Rough figures, taken from calculations and perturbed at random.

The lowest obtained energy ΔE_min at 3.23 Å defect spacing and charge -1, measured from the closest-pair configuration for a defect pair of a gallium monovacancy and a fluorine atom occupying a nitrogen lattice site in wurtzite gallium nitride, according to approximate r2SCAN meta-GGA, is 1.8 eV.
At the approximate HSE06 hybrid DFT level, the 3D migration energy barrier Em for interstitial tungsten diffusion in anatase titanium dioxide (I4₁/amd, q = +4) is 2.0 eV.
The entry for a defect pair of a magnesium atom occupying a hafnium lattice site and a fluorine atom occupying an oxygen lattice site in baddeleyite-type hafnium oxide records the approximate r2SCAN meta-GGA lowest obtained energy ΔE_min at 3.73 Å defect spacing and charge -1, measured from the closest-pair configuration as 0.68 eV.
Density functional theory with approximate r2SCAN meta-GGA puts the dopant energy at the interface relative to that in bulk GaSb for Ge in place of Ga at the interface of InAs on GaSb(001) (1.33×10¹⁴ per cm²) at about -0.05 eV.
In the case of interstitial hydrogen diffusion in bixbyite scandium oxide (Ia3̄, q = +1), the 3D migration energy barrier Em from approximate r2SCAN meta-GGA is 1.2 eV.
For reference, the approximate HSE06 hybrid DFT pairing energy (neutral defects, isolated defects minus complex) for a defect pair of a germanium atom occupying a silicon lattice site and a fluorine atom occupying a carbon lattice site in 4H-silicon carbide is about 0.26 eV.
In the case of a defect pair of a silicon monovacancy and a boron atom occupying a germanium lattice site in zinc-blende Si₀.₅Ge₀.₅ (ordered alloy structure), the charge-state transition level (−1/−2) under the CBM from approximate HSE06 hybrid DFT is about -0.15 eV.
Question: For interstitial ruthenium diffusion in polar orthorhombic hafnium oxide (Pca2₁, q = +1, unpaired electrons: 1), what is the migration energy along [0 0 1] in approximate r2SCAN meta-GGA? Answer: 2.42 eV.
For a defect pair of an yttrium atom occupying an aluminum lattice site and a calcium atom occupying an aluminum lattice site in sapphire (alumina), we find the approximate r2SCAN meta-GGA pairing energy (Ca_Al⁺¹ + Y_Al⁰ ⇌ (Ca_Al-Y_Al)⁺¹, isolated defects minus complex) to be about 0.1 eV.
With approximate r2SCAN meta-GGA, the dopant energy in bulk In₀.₅Al₀.₅As relative to bulk InP for the copper interstitial at the interface between In₀.₅Al₀.₅As and the InP(001) substrate (impurity sheet density 1.43×10¹⁴ cm⁻²) is 0.1 eV.
The table lists the approximate PBE0 charge-state transition level (+2/0) referenced to the VBM for an oxygen divacancy in monoclinic IGZO (InGaZnO₄) (P2/m, ordered alloy structure) as 3.2 eV.
The value we adopt for the approximate HSE06 hybrid DFT metastable charge-state transition level (+1/0) under the CBM of a defect pair of an oxygen monovacancy and a carbon atom occupying an oxygen lattice site in monoclinic hafnium oxide (P2₁/c) is 4.0 eV.
The value we adopt for the approximate HSE06 hybrid DFT E_seg (from bulk Si) of Te substituting for Ge or Si at the Si₀.₅Ge₀.₅/Si(110) heterointerface (impurity sheet density 1.19×10¹⁴ cm⁻²) (remark: the alloy is an ordered stand-in) is 0.0 eV.
Here the Qd for aluminum-vacancy-assisted migration of aluminum-site copper in fcc aluminum (Fm3̄m) is given by approximate r2SCAN meta-GGA as 1.77 eV.
